Machine-learning estimates for materials that may not exist (not calculations).

We ran ML-DFT (r2SCAN) on Fe6CuSi3Sn4Ir4 (P6_3/mmc, #194) and found that its α_s (opaque sample) is 43.8 %. We ran ML-r2SCAN+U on Bi2MnScO6 (C2/c, #15) and found that its logarithmic volume derivative of the magnetic moment is 0.19.